{"compound": "Os2Pt", "space_group": "Cmcm", "method": "ML-r2SCAN", "reflectance at 450 nm [%]": 64.8}
{"compound": "NiLaAs2", "space_group": "P4/nmm, no. 129", "method": "ML-r2SCAN", "reflectance at 450 nm [%]": 41.9}
{"compound": "PdCa2B", "space_group": "R3m, no. 160", "method": "ML-r²SCAN+rVV10", "reflectance at 450 nm [%]": 48.9}
{"compound": "Sr2GaP8Pt8", "space_group": "Imm2, no. 44", "method": "ML-r²SCAN+rVV10", "reflectance at 450 nm [%]": 41.5}
{"compound": "Ba6Au2O", "space_group": "P21/c", "method": "ML-r2SCAN", "reflectance at 450 nm [%]": 37.0}
{"compound": "InCu5Te4", "space_group": "P4/mmm, no. 123", "method": "ML-r²SCAN+rVV10", "reflectance at 450 nm [%]": 46.4}
{"compound": "In2Zn2PaSb", "space_group": "P-4m2, no. 115", "method": "ML-r2SCAN", "reflectance at 450 nm [%]": 62.4}
{"compound": "Ir3Co17Th4", "space_group": "P-43m, no. 215", "method": "ML-r2SCAN", "reflectance at 450 nm [%]": 55.9}
{"compound": "LaNbRh2", "space_group": "I4/mmm, no. 139", "method": "ML-r2SCAN", "reflectance at 450 nm [%]": 53.4}
{"compound": "Rh5Au2Zn2", "space_group": "C2/m", "method": "ML-r2SCAN", "reflectance at 450 nm [%]": 66.1}
{"compound": "Ni2LaSi2N", "space_group": "I4/mmm, no. 139", "method": "ML-r2SCAN", "reflectance at 450 nm [%]": 35.6}
{"compound": "V2PdS5", "space_group": "Imm2, no. 44", "method": "ML-r2SCAN", "reflectance at 450 nm [%]": 37.7}